Estimates, from a fitted model

For each compound: ML-estimated volume per atom [Å³/atom]; ML-estimated highest optical mode frequency [cm⁻¹]; ML-estimated bulk modulus K [gigapascals]
Rb2MgBr4, 34 243 17.2
LaPt2EuH7, 11.6 1568 68
Pd2MnGe, 14.7 196 138
Ge0.222Si0.518V0.21O2, 13.5 1185 46.2
Zn2Be5F14, 11.1 869 49.8
monoclinic KTbP4S12 (P21/c), 25 606 19.2
Cs0.06Na0.94PbCl3, 27 229 20.4
Na6BeGeSe5, 24 500 27.7
P21/c Cl3Ge2H6NOSi, 16.4 2502 11.3
Cs3AgPbS4, 34 371 18.1
BaNaN3O9, 13.5 1474 28.0
triclinic Ba2ZnV2(H2O5)2 (P-1), 12.0 2081 54
KZnH3, 15.2 1562 18.0
SMoNBr4F5, 22 1176 10.9
K2FeAs2S6, 25 421 20.1
KRb2BiCl6, 33 261 15.9